Estimated by a model fitted to DFT

Calculations on the Ge_Al-Sn_Al complex in wurtzite AlN with estimated HSE06 yield a binding energy of the neutral pair of 1.58 eV. Calculations on a nearest-neighbor pair of an O_i interstitial and I at an O site in monoclinic HfO2 with estimated HSE06 yield a binding energy associated with I_O(+3) + O_i(0) → I_O–O_i(+3) of 1.96 eV.